Machine-learning estimates for known or invented materials (not first-principles results):

ML-r²SCAN+rVV10 gives hexagonal CaAl2As2 (P63/mmc) a m_h* of 0.213 m_e.
ML-r²SCAN+rVV10 gives monoclinic AcAtCl2 (P21/m) a m_h* of 1.39 m_e.
ML-r²SCAN+rVV10 predicts that orthorhombic C2H9SiNO (Pnma) has a m_h* of 5.8 m_e.
ML-r2SCAN predicts that tetragonal Cs4RbPu3O12 (I4/mmm) has a m_h* of 4.9 m_e.
ML-r2SCAN gives monoclinic Na3AsSO3·7H2O (P21) a m_h* of 24.1 m_e.
ML-r²SCAN+U predicts that Zn4O(AsO4)2 (P21/c) has a m_h* of 4.3 m_e.
ML-r2SCAN predicts that triclinic RuMo2Se4 (P-1) has a m_h* of 1.02 m_e.
ML-r2SCAN predicts that monoclinic ZrTeO5 (C2/c) has a m_h* of 1.95 m_e.
ML-r²SCAN+U gives orthorhombic Ni2O(AsO4) (Pnnm) a m_h* of 2.98 m_e.
ML-r2SCAN gives ZnAl3O4(OH)3 (P21/c) a m_h* of 4.2 m_e.
ML-r2SCAN gives AgCd2AlSe4 (I-42m) a m_h* of 1.04 m_e.
ML-r²SCAN+rVV10 predicts that BaNb2O4 (Pmmn) has a m_h* of 0.55 m_e.
ML-r2SCAN predicts that monoclinic Ag2ZrO3 (C2/m) has a m_h* of 2.57 m_e.
ML-r2SCAN gives monoclinic Li2CeMgS4 (P2/m) a m_h* of 1.43 m_e.
ML-r²SCAN+rVV10 gives TlYTe4 (P21) a m_h* of 0.41 m_e.
ML-r²SCAN+rVV10 predicts that tetragonal LuCu2InTe4 (I-4) has a m_h* of 0.82 m_e.
ML-r²SCAN+rVV10 predicts that rhombohedral Cs6Pa9Be2CdS24 (R3) has a m_h* of 29.2 m_e.
ML-r2SCAN predicts that monoclinic Ca2Al5F19 (C2/m) has a m_h* of 14.0 m_e.
ML-r²SCAN+rVV10 predicts that rhombohedral Ba4PuS6 (R-3c) has a m_h* of 3.5 m_e.
ML-r2SCAN gives orthorhombic Bi2SiO5 (Cmc21) a m_h* of 1.80 m_e.
ML-r²SCAN+rVV10 predicts that monoclinic C7H6N2S3 (P21/c) has a m_h* of 5.5 m_e.
ML-r2SCAN gives rhombohedral Sr6La2Al5Ta3O24 (R-3m) a m_h* of 2.22 m_e.
ML-r2SCAN predicts that trigonal Ca2BeH2F4 (P-31c) has a m_h* of 2.54 m_e.
ML-r2SCAN gives Tl2Mo3O10 (C2/m) a m_h* of 2.46 m_e.